According to ML-DFT-r2SCAN, intermetallic LaY5Mg4(102) (P4/mmm) has a workfunction of 3.35 eV.

According to ML-r2SCAN+rVV10, a-Si33.8Ca6.9O28.4N30.8 (remark: a learned potential made the glass) has a material density of 2.80 g/cm³.